MgTiF₅ in C2/c by ML-PBEsol+U (remark: without LO-TO splitting) => ω_max(Γ) 634 cm-1
Zr₃GeSi₄O₁₂ in R3m by ML-HSE06 (remark: without LO-TO splitting) => ω_max(Γ) 1031 cm-1
Li₃YSiO₅ in Pna2₁ by ML-r2SCAN (remark: without LO-TO splitting) => ω_max(Γ) 977 cm-1
LaInIrO6 in P-31c by ML-r2SCAN (remark: without LO-TO splitting) => ω_max(Γ) 708 cm-1
Ni₄Ta₂O₉ in Pbcn by ML-r2SCAN (remark: without LO-TO splitting) => ω_max(Γ) 825 cm-1
AcInSe₂ in I4₁/amd by ML-r2SCAN (remark: without LO-TO splitting) => ω_max(Γ) 144 cm-1
Ca₂AlRuO₆ in P1̄ by ML-r2SCAN (remark: without LO-TO splitting) => ω_max(Γ) 807 cm-1
IrPtO4 in P42/m by ML-r2SCAN+U (remark: without LO-TO splitting) => ω_max(Γ) 719 cm-1
ScAlHg₂Ge₂S₈ in Cm by ML-r2SCAN (remark: without LO-TO splitting) => ω_max(Γ) 447 cm-1
ZrSnSiO6 in P2/c by ML-r2SCAN (remark: without LO-TO splitting) => ω_max(Γ) 878 cm-1
BH₆N₂ in P2₁/c by ML-r2SCAN+rVV10 (remark: without LO-TO splitting) => ω_max(Γ) 3504 cm-1
MnWO4 in P4/n by ML-r2SCAN (remark: without LO-TO splitting) => ω_max(Γ) 935 cm-1